Machine-learning estimates, not calculations

cubic ScRh₃(100)/cubic Ag(100)
functional: ML-r2SCAN+rVV10
ideal work of separation: 3 J/m^2

Fm-3m Al(111) on P63/mmc BaAgSb(10-10)
functional: ML-r2SCAN+rVV10
remark: this method failed a lab check: work of separation
ideal work of separation: 1 J/m^2

orthorhombic Cu₃Sn(100)/monoclinic NbTe₂(201̄)
functional: ML-r2SCAN+rVV10
ideal work of separation: 0.9 J/m^2

cubic NbRh₃(100)/cubic CdTe(110)
functional: ML-r2SCAN+rVV10
remark: this method failed a lab check: work of separation
ideal work of separation: 2.2 J/m^2